| formula | symmetry | functional | result |
|---|---|---|---|
| IrPd$_{4}$Ca$_{2}$Ge$_{3}$ | P$\bar{4}$m2 | ML-r2SCAN | highest plasma frequency ω$_{p}$ in any direction 4.49 eV |
| AuK$_{3}$Ge$_{4}$ | Pmmn | ML-r2SCAN | vibrational part of the static dielectric constant 4.21 |